Estimated by a model fitted to DFT

| Crystal | Space group | Case | Theory | Result |
|---|---|---|---|---|
| monoclinic HfO₂ | - | lithium–vacancy complex (Liᵢ–V_O) | estimated HSE06 | E_bind (isolated defects minus complex) for neutral defects 1.35 eV |
| zinc-blende InP | F-43m | B on In's site next to interstitial Cr | estimated HSE06 | E_bind (isolated defects minus complex) for B_In[0] + Crᵢ[0] ⇌ (B_In–Crᵢ)[0] 0.29 eV |
| diamond-cubic Ge | - | chlorine–nitrogen complex (Clᵢ–N_Ge) | ML-predicted HSE06 | E_bind (isolated defects minus complex) for Fermi energy at the valence band edge 1.23 eV |
| ZnTe | F-43m | cobalt–manganese complex (Coᵢ–Mn_Zn) | estimated HSE06 | E_bind (isolated defects minus complex) for Mn_Zn[0] + Coᵢ[+] ⇌ (Mn_Zn–Coᵢ)[+] 0.27 eV |
| ordered Hf₀.₅Zr₀.₅O₂ | Pc | yttrium–phosphorus complex (Y_Zr–P_Zr), modeled as an ordered alloy | estimated HSE06 | E_bind (isolated defects minus complex) for P_Zr[-] + Y_Zr[-] ⇌ (P_Zr–Y_Zr)[2-] 0.06 eV |
| zinc-blende SiGe | F-43m | N on Si's site next to Sn on Ge's site, an ordered alloy | surrogate HSE06 | E_bind (isolated defects minus complex) for N_Si[0] + Sn_Ge[0] ⇌ (N_Si–Sn_Ge)[0] 0.45 eV |
| β-Ga₂O₃ | C2/m | vacancy–strontium complex (V_Ga–Sr_Ga) | surrogate HSE06 | E_bind (isolated defects minus complex) for Fermi level at the host's own trapped hole's level 1.47 eV |
| molybdenite (MoS₂) | P6₃/mmc | fluorine–beryllium complex (F_S–Be_Mo) | ML-HSE06 | E_bind (isolated defects minus complex) for neutral defects 1.88 eV |
| wurtzite BeO | P63mc | As on O's site next to Ni on Be's site | ML-predicted HSE06 | E_bind (isolated defects minus complex) for As_O[-] + Ni_Be[2-] ⇌ (As_O–Ni_Be)[3-] -0.16 eV |
| InGaZnO₄ | P2/m | iron–hafnium complex (Feᵢ–Hf_In), modeled as an ordered alloy | ML-predicted HSE06 | E_bind (isolated defects minus complex) for neutral defects 0.1 eV |
| cubic BAs | F-43m | Sc on B's site next to Si on As's site | estimated HSE06 | E_bind (isolated defects minus complex) for Sc_B[0] + Si_As[-] + h⁺ ⇌ (Sc_B–Si_As)[0] 0.19 eV |
| wurtzite AlN | - | sodium–hafnium complex (Na_Al–Hf_Al) | ML-estimated HSE06 | E_bind (isolated defects minus complex) for Fermi energy at mid-gap 1.23 eV |
| cubic Y₂O₃ | - | lanthanum–carbon complex (La_Y–C_O) | surrogate HSE06 | E_bind (isolated defects minus complex) for neutral defects 0.32 eV |
| zinc-blende GaAs | F-43m | Sr on Ga's site next to interstitial H | ML-predicted HSE06 | E_bind (isolated defects minus complex) for neutral defects 2.14 eV |
| wurtzite GaN | P6₃mc | nickel–iron complex (Niᵢ–Fe_Ga) | ML-HSE06 | E_bind (isolated defects minus complex) for Fe_Ga[0] + Niᵢ[2+] ⇌ (Fe_Ga–Niᵢ)[2+] 0.17 eV |
| α-quartz SiO2 | P3221 | As on Si's site next to interstitial Cu | ML-predicted HSE06 | E_bind (isolated defects minus complex) for As_Si[+] + Cuᵢ[2+] ⇌ (As_Si–Cuᵢ)[3+] -2.2 eV |